# Properties predicted by machine learning for real and hypothetical materials (not calculations)

[ML-r²SCAN shifted to the HSE06 gap] cesium silver chromium hydride CsAg2CrH6 (R-3, no. 148): optical birefringence (λ → ∞) = 0.047
[ML-r²SCAN+rVV10] mazorite (Ba3(PO4)2): elastic tensor component C11 = 140 GPa
[ML-r²SCAN+U+rVV10] manganese tantalum chloride MnTa2Cl12 (P-1, no. 2): elastic tensor component C44 = 9.5 GPa
[ML-r²SCAN] YCo2CP (Cmcm, no. 63): elastic tensor component C13 = 122 GPa